Ca₂LaMoO₆ (calcium lanthanum molybdenum oxide) in P31m, no. 157 by ML-r2SCAN+U+rVV10 → mean electron mass 3 electron masses
Ba₂PoO in P4/nmm, no. 129 by ML-r2SCAN+rVV10 → mean electron mass 0.4 electron masses
Ag₃TaTe₄ (silver tantalum telluride) in P4̄3m, no. 215 by ML-r2SCAN+rVV10 → mean electron mass 1.2 electron masses
Tl₄BiSb₂PAu₂S₁₂ in P1̄, no. 2 by ML-r2SCAN+rVV10 → mean electron mass 0.6 electron masses
AgCdTeI in P3m1, no. 156 by ML-r2SCAN+rVV10 → mean electron mass 0.15 electron masses
Ti₂Ru₃As₂ (titanium ruthenium arsenide) in R3m, no. 160 by ML-r2SCAN meta-GGA → mean electron mass 1.2 electron masses
La₂CeSb₄Au₃ in P4̄3m, no. 215 by ML-r2SCAN+rVV10 → mean electron mass 0.4 electron masses
Be23CrO24 in P3m1 by ML-r2SCAN+U → mean electron mass 19 electron masses
Ca2GaSbO6 in R3 by ML-r2SCAN meta-GGA → mean electron mass 0.4 electron masses
Cs₂LaAcSe₄ (cesium lanthanum actinium selenide) in P2/m, no. 10 by ML-r2SCAN+rVV10 → mean electron mass 0.6 electron masses
MgGa₂TeSe₃ in P1, no. 1 by ML-r2SCAN+rVV10 → mean electron mass 0.24 electron masses
AsH₁₂C₉N₂O₅ in P1̄, no. 2 by ML-r2SCAN+rVV10 → mean electron mass 6 electron masses